Surrogate-model predictions

Within ML-r2SCAN+rVV10, Fm-3m KCl(110) with a Pm-3m Sc3InN(110) overlayer (remark: this method failed a lab check: work of separation) is found to have an ideal work of separation (W_sep) of 0.91 J/m^2.

P6_3mc AlN(11-20) with a P2_1/m ZrSe3(001) overlayer was studied in ML-r2SCAN+rVV10, where its ideal work of separation (W_sep) equals 0.43 J/m^2.